Estimates, from a fitted model

ML-estimated room-temperature thermal conductivity [W/(m K)]:
C1 Ge1 | 536
Mg3Al2Ge3O12 garnet | 4.4
Tl9SbSe6 (space group I4/mcm) | 0.32
Al1 Li1 S2 | 10
Ba0.97Mg0.03SnS3 (space group Pnma) | 0.9
SrMg(SiO3)2 | 4.2
As4 Cd5 K2 | 1.7
Ru1 S1 (space group Fm-3m) | 16
Ga9NO14 | 4.8
Si1 Zn2 | 9
Sm2SnS4 | 0.9
CuCr1.36Sn0.64S4 | 1.4
Zn0.09Cd0.91Te | 2.7
Al1 Cd1 Li1 O3 | 5.4
B2 O5 Si1 | 10
Sr2.7214Pb0.2366Mn0.003Fe0.099Al1.94Ge3O12 | 2.6
C3Te8 (space group P-1) | 2.4
Ag2 Se3 Si1 | 0.22
Ce0.12Zr1.88Sb | 4.1
Co2 Ni3 O5 | 14
Cd2Si0.04Sn0.96 | 30
Cs2Pd | 0.77
Fe1 Mn1 Sb1 | 6.4
Mg2Ge0.87Si0.13 | 4.1